orthorhombic Ca3Ge2Mg2Ni3P5 (Pnma)
functional: ML-r²SCAN
remark: without LO-TO splitting
highest-frequency Γ mode without LO–TO splitting: 394 1/cm

tetragonal cesium lithium aluminum fluoride CsLiAlF5 (P-4m2)
functional: ML-r2SCAN+rVV10
remark: without LO-TO splitting
highest-frequency Γ mode without LO–TO splitting: 688 1/cm

orthorhombic BaCu6F4O8Sr3 (Cmc2_1)
functional: ML-PBEsol+U
remark: without LO-TO splitting
highest-frequency Γ mode without LO–TO splitting: 651 1/cm

BaScSnWO5N (P-1)
functional: ML-r2SCANh
remark: without LO-TO splitting
highest-frequency Γ mode without LO–TO splitting: 938 1/cm

cubic LiHfPtIn intermetallic (F-43m)
functional: ML-r²SCAN
remark: without LO-TO splitting
highest-frequency Γ mode without LO–TO splitting: 331 1/cm

trigonal strontium europium aluminum oxide Sr3Eu3Al2O8 (P-3m1)
functional: ML-r²SCAN
remark: without LO-TO splitting
highest-frequency Γ mode without LO–TO splitting: 823 1/cm

monoclinic silver copper vanadium oxide AgCuVO4 (P2_1/c)
functional: ML-r²SCAN
remark: without LO-TO splitting
highest-frequency Γ mode without LO–TO splitting: 871 1/cm

monoclinic Na2NiO4Si (Pc)
functional: ML-r²SCAN
remark: without LO-TO splitting
highest-frequency Γ mode without LO–TO splitting: 947 1/cm

orthorhombic lanthanum yttrium tantalum oxide La2YTaO7 (Cmcm)
functional: ML-r²SCAN
remark: without LO-TO splitting
highest-frequency Γ mode without LO–TO splitting: 815 1/cm

monoclinic Al2MgP4Si (Cm)
functional: ML-r²SCAN
remark: without LO-TO splitting
highest-frequency Γ mode without LO–TO splitting: 492 1/cm

orthorhombic potassium iron sulfide K2FeS2 (Ibam)
functional: ML-r2SCAN+rVV10
remark: without LO-TO splitting
highest-frequency Γ mode without LO–TO splitting: 320 1/cm

monoclinic aluminum molybdenum oxide Al2MoO5 (C2/m)
functional: ML-r²SCAN
remark: without LO-TO splitting
highest-frequency Γ mode without LO–TO splitting: 857 1/cm

LaScSO6 (P312)
functional: ML-r²SCAN
remark: without LO-TO splitting
highest-frequency Γ mode without LO–TO splitting: 828 1/cm

Sr2Nb2O7 (Cmc21)
functional: ML-r²SCAN
remark: without LO-TO splitting
highest-frequency Γ mode without LO–TO splitting: 867 1/cm

monoclinic lithium hexatitanate (P2)
functional: ML-r²SCAN
remark: without LO-TO splitting
highest-frequency Γ mode without LO–TO splitting: 868 1/cm

rhombohedral Li3Na3O7SiTi (R-3)
functional: ML-r²SCAN
remark: without LO-TO splitting
highest-frequency Γ mode without LO–TO splitting: 829 1/cm

RbKSe (F-43m)
functional: ML-HSE06+D3
remark: without LO-TO splitting
highest-frequency Γ mode without LO–TO splitting: 124 1/cm

hexagonal Bi2Sc2SeTe6 (P6_3/m)
functional: ML-r2SCAN+rVV10
remark: without LO-TO splitting
highest-frequency Γ mode without LO–TO splitting: 245 1/cm

triclinic lanthanum gallium yttrium nitride La2Ga3YN6 (P1)
functional: ML-PBEsol
remark: without LO-TO splitting
highest-frequency Γ mode without LO–TO splitting: 678 1/cm

CaZr4P5 (R-3m)
functional: ML-r²SCAN
remark: without LO-TO splitting
highest-frequency Γ mode without LO–TO splitting: 363 1/cm

monoclinic O14Ra6Si3Zr (Cc)
functional: ML-r²SCAN
remark: without LO-TO splitting
highest-frequency Γ mode without LO–TO splitting: 969 1/cm

PbCdTeO6 (P312)
functional: ML-r²SCAN
remark: without LO-TO splitting
highest-frequency Γ mode without LO–TO splitting: 675 1/cm

IrTe6I3 (R-3c)
functional: ML-r2SCAN+rVV10
remark: without LO-TO splitting
highest-frequency Γ mode without LO–TO splitting: 180 1/cm

B2Ge2O5(OH)4 (P1)
functional: ML-r2SCAN+rVV10
remark: without LO-TO splitting
highest-frequency Γ mode without LO–TO splitting: 3775 1/cm